* BeAl4P4Se [P-4m2]: ML-r²SCAN electron band mass 0.39 m_e
* Si₀.₇₂Ti₀.₂₈Ox glass: ML-r²SCAN (remark: a learned potential made the glass) formation energy per atom (ΔE_f) -2.94 eV/atom
* CaHg2 [P6/mmm], (10-11) surface: ML-r²SCAN+rVV10 vacuum work function 3.41 eV
* Hf₅Cr₉Si₉P₃ [Aea2, no. 41]: ML-r²SCAN formation enthalpy -0.57 eV/atom
* Al₀.₇₂Hf₀.₂₄Si₀.₀₄O₁.₆₄ glass: ML-r²SCAN (remark: a learned potential made the glass) ε_s 10.8
* crystalline Ti₃HfN₄ on an a-Al₂O₃ substrate: ML-r²SCAN (remark: a learned potential made the glass; this method failed a lab check) WF_eff 3.27 eV
* Cd₂Si₂AsP₃ [C2, no. 5], Li substituting for Cd, in the growth regime where the defect forms most readily: ML-r²SCAN with HSE06 band edges (remark: further charges may be stable) E_form (E_F at midgap) 0.22 eV
* Ru-Zn compound RuZn₄ [P2₁/c, no. 14]: ML-r²SCAN+rVV10 modulus of rigidity (G) 52 GPa
* TiN(100)/single-layer SnS₂: ML-r²SCAN+rVV10 unrelaxed work of separation W_sep 1.21 J/m^2
* CaScCo₄Si₄ (calcium scandium cobalt silicide) [Pbcm, no. 57]: ML-r²SCAN predicted band-gap energy 0.00 eV
* Sr₃Zn₆TcTe₆P [P4/mmm, no. 123]: ML-r²SCAN+rVV10 bare plasma frequency ω_pl 1.75 eV
* BaMo₆O₁₀ (barium molybdenum oxide) [Pnma, no. 62]: ML-r²SCAN+U formation enthalpy -2.05 eV/atom